## cubic CdCu₃Ru₄O₁₂ in Im-3, neutral missing copper atom (V_Cu), Cu-rich growth conditions
ML-DFT-r2SCAN results
formation energy: 1.43 eV

## monoclinic SrFe₂Si₂ in C2/m, neutral missing iron atom (V_Fe), Fe-rich growth conditions
ML-DFT-r2SCAN results
formation energy: 1.22 eV

## NbSbF10 in P-1, neutral F vacancy, F-rich
ML-r2SCAN+rVV10 results
formation energy: 3.80 eV

## monoclinic Al₄Ru₅ in C2/m, neutral missing ruthenium atom (V_Ru), Ru-rich growth conditions
ML-DFT-r2SCAN results
formation energy: 1.33 eV